{"compound": "Nb3GaC", "space_group": "#63", "method": "ML-r2SCAN", "plasma frequency [eV]": 3.31}
{"compound": "Ti2Ta8Co", "space_group": "#12", "method": "ML-r2SCAN", "plasma frequency [eV]": 3.42}
{"compound": "LaMg2PdSi", "space_group": "I4mm", "method": "ML-r2SCAN", "plasma frequency [eV]": 4.26}
{"compound": "ZnCrSe3", "space_group": "#11", "method": "ML-r2SCAN+rVV10", "plasma frequency [eV]": 1.64}
{"compound": "CaAsAl4", "space_group": "#63", "method": "ML-r2SCAN", "plasma frequency [eV]": 4.55}
{"compound": "Mg2GaSb2Ir2Ru", "space_group": "#63", "method": "ML-r2SCAN", "plasma frequency [eV]": 3.66}
{"compound": "ScRhPdPt", "space_group": "#1", "method": "ML-r2SCAN", "plasma frequency [eV]": 4.28}
{"compound": "Y2Hf4Al2GaPd3", "space_group": "#51", "method": "ML-r2SCAN, from the Fermi surface", "mean plasma frequency [eV]": 2.50}
{"compound": "ZrRhSn2", "space_group": "Cmcm", "method": "ML-r2SCAN", "plasma frequency [eV]": 3.28}
{"compound": "NiPdSn2", "space_group": "P21/m", "method": "ML-r2SCAN", "plasma frequency [eV]": 5.62}
{"compound": "ordered Zr0.5Ti0.5Co2", "space_group": "#216", "method": "ML-r2SCAN", "plasma frequency [eV]": 3.20}
{"compound": "PrZn6", "space_group": "#125", "method": "ML-r2SCAN", "plasma frequency [eV]": 4.58}
{"compound": "Ti18Al2SiPd3", "space_group": "Amm2", "method": "ML-r2SCAN", "plasma frequency [eV]": 1.61}
{"compound": "IrMoO5", "space_group": "#139", "method": "ML-r2SCAN", "plasma frequency [eV]": 3.26}
{"compound": "ScMn2Fe6Ge3", "space_group": "#221", "method": "ML-r2SCAN", "plasma frequency [eV]": 2.69}
{"compound": "CeTi7C4S4", "space_group": "#123", "method": "ML-r2SCAN+rVV10", "plasma frequency [eV]": 2.85}
{"compound": "IrPtRhAl", "space_group": "#99", "method": "ML-r2SCAN", "plasma frequency [eV]": 5.77}
{"compound": "Hf8AlFe3Co8Ge4", "space_group": "#38", "method": "ML-r2SCAN, from the Fermi surface", "mean plasma frequency [eV]": 1.80}
{"compound": "La4P2O", "space_group": "#166", "method": "ML-r2SCAN+rVV10", "plasma frequency [eV]": 2.29}
{"compound": "La5Ir2Ag", "space_group": "#140", "method": "ML-r2SCAN", "plasma frequency [eV]": 2.27}
{"compound": "LaScPdIn", "space_group": "#216", "method": "ML-r2SCAN", "plasma frequency [eV]": 4.11}
{"compound": "CsHgCl2", "space_group": "#139", "method": "ML-r2SCAN+rVV10", "plasma frequency [eV]": 3.03}
{"compound": "Mg3RhIn", "space_group": "#63", "method": "ML-r2SCAN", "plasma frequency [eV]": 4.54}
{"compound": "TmZnGa", "space_group": "#186", "method": "ML-r2SCAN", "plasma frequency [eV]": 2.74}